crystal	space group	method	F_vib including zero-point energy at 100 K [meV atom⁻¹]
ordered LaIn0.2Ga0.8	I4_1/amd, No. 141	ML-DFT-r2SCAN	9.5
KLiTiS3	P2_1/c, No. 14	ML-r²SCAN+rVV10	36.8
Cs6Na2B2S7	Cm, No. 8	ML-DFT-r2SCAN	26.4
Na2TiN2	Ibam, No. 72	ML-r²SCAN+rVV10	59.3
Ca3NiKO6	R-3c, No. 167	ML-r²SCAN+U	56.5
CaGd4Bi4O13	P2_1/c, No. 14	ML-DFT-r2SCAN	46.5
CeTiO4	P1, No. 1	ML-DFT-r2SCAN	62.0
Er2Hf6SiPb3O20	P21/c	ML-DFT-r2SCAN	58.9
Cu3SiNiPd8N3	Cm, No. 8	ML-DFT-r2SCAN	37.1
ScLi	Pm-3m	ML-DFT-r2SCAN	36.1
TlFe3(TeO4)2(OH)6	R-3m, No. 166	ML-r²SCAN+U	121.8
Gd3Mg2As4	C2/m, No. 12	ML-r²SCAN+rVV10	23.8
MgNiSi	Pnma, No. 62	ML-DFT-r2SCAN	42.4
alpha-zirconium nitride bromide	-	ML-r²SCAN+rVV10	48.9
Sr7Zr(BO3)6	R-3, No. 148	ML-DFT-r2SCAN	83.7
ordered GaSb0.5P0.5	I-42d, No. 122	ML-r²SCAN+rVV10	32.2
MnHfO3	P6_3cm, No. 185	ML-r²SCAN+U	59.3
Gd(SeO3)Cl	Pbca	ML-r²SCAN+rVV10	52.3
Mg3Zn2Cd3Se8	P-1, No. 2	ML-r²SCAN+rVV10	22.5
Na2N2O3·H2O	Pbcm, No. 57	ML-DFT-r2SCAN	127.2
BaCaSbF	P4/nmm, No. 129	ML-DFT-r2SCAN	19.2
KH2PO2	C2/c	ML-DFT-r2SCAN	127.2
Ta5NbPt2	P-4m2	ML-DFT-r2SCAN	17.7
FeInO3	R-3c, No. 167	ML-r²SCAN+U	61.9